{"formula": "Ti₃O (0001)/CaF₂ (111) stack", "xc": "ML-r2SCAN+rVV10", "remark": "this method failed a lab check", "ideal work of separation [J m⁻²]": 0.92}
{"formula": "Mo", "sg": "Fm-3m", "case": "dilute Si solute", "xc": "ML-r2SCAN", "solution energy E_sol (elemental solute reference) [eV]": -0.57}
{"formula": "a-Ag₁₂Ge₂₁Se₂₀Te₄₇", "xc": "ML-r2SCAN with HSE06's shift", "remark": "a learned potential made the glass; this method failed a lab check", "estimated Tauc optical gap [eV]": 0.52}
{"formula": "crystalline Zr₃PtC₄/a-Al₂O₃", "xc": "ML-r2SCAN", "remark": "a learned potential made the glass; this method failed a lab check", "effective work function (EWF) [eV]": 4.18}
{"formula": "SrYH₂Cl₃", "sg": "P6₃/mmc, No. 194", "xc": "ML-r2SCAN", "mh [m0]": 1.36}
{"formula": "Sb₂TeSe₂ (0001) on Ca₅P₃O₁₂F (101̄1)", "xc": "ML-r2SCAN+rVV10 with HSE06 band edges", "valence band step from Ca₅P₃O₁₂F to Sb₂TeSe₂ [eV]": 2.49}
{"formula": "a-B₂₆C₁₅H₃₉Nb₂₀ (2.296 g/cc)", "xc": "ML-r2SCAN+rVV10", "remark": "a learned potential made the glass", "formation energy E_f [eV/atom]": 0.02}
{"formula": "Cd₀.₈₇₅Mg₀.₁₂₅S₀.₇₅Te₀.₂₅/Al₀.₄₃₇₅Ga₀.₅₆₂₅As₀.₉₃₇₅Sb₀.₀₆₂₅ (substrate: Al₀.₅₆₂₅Ga₀.₄₃₇₅P(001))", "xc": "ML-HSE06+SOC", "remark": "this method failed a lab check", "valence band step from Al₀.₄₃₇₅Ga₀.₅₆₂₅As₀.₉₃₇₅Sb₀.₀₆₂₅ to Cd₀.₈₇₅Mg₀.₁₂₅S₀.₇₅Te₀.₂₅ [eV]": -0.60}